ML-r2SCAN+U gives Cu4AgIO7 (C2, No. 5) an electron effective mass m* of 1.81 mₑ.

ML-DFT-HSE06 gives Fr2CsTa3Br18 (C2/c, No. 15) a predicted band gap of 2.97 eV.

ML-DFT-r2SCAN predicts that the (11-1) face of Gd3Au5O12 (C2/c, No. 15) has an E_vac − E_VBM of 5.91 eV.

ML-DFT-r2SCAN predicts that amorphous Co55Al23P22 (remark: a learned potential made the glass; the modulus is about 15% above a fully relaxed glass's) has a Young's modulus (Y) of 176 GPa.

ML-DFT-r2SCAN predicts that a neutral barium vacancy defect in Tl4BaSe7 (Pmn21, No. 31) (Ba-rich) has a formation energy of 6.10 eV.

ML-DFT-r2SCAN gives Mg3PdAl3Ge2 (P-62m, No. 189) an enthalpy of formation of -0.38 eV atom⁻¹.

ML-DFT-r2SCAN gives BiV2Se4 (P-3m1) a rigidity modulus of 16.3 GPa.

ML-r2SCAN+U predicts that a neutral oxygen vacancy defect in Ti3V2O11 (C2, No. 5) (O-rich) has a formation energy of 2.52 eV.

ML-DFT-HSE06 gives PdNbO2 (R-3m, No. 166) a predicted band gap of 0.00 eV.

ML-DFT-r2SCAN gives Zr2Pd2AlBi (I-42d, No. 122) an electron effective mass m* of 0.64 mₑ.

ML-DFT-PBEsol predicts that the (11-22) face of NaY3CuAu3Sn4 (P63/mmc, No. 194) has an E_surf of 1.02 J m-2.

ML-DFT-HSE06 predicts that Ca4SnS5 (I4, No. 79) has a predicted band gap of 2.24 eV.

ML-DFT-r2SCAN gives Lu2MnS4 (Fd-3m, No. 227) an electron effective mass m* of 0.53 mₑ.

ML-DFT-r2SCAN predicts that the (110) face of Zr3NbSi2 (Fmm2, No. 42) has an E_surf of 2.27 J m-2.

ML-DFT-r2SCAN predicts that CaSn2GeO4 (P-3m1) has an enthalpy of formation of -1.76 eV atom⁻¹.

ML-r2SCAN+rVV10 predicts that the MnTe3 bilayer (remark: this method failed a lab check) has a work of separation W_sep of 0.439 J m-2.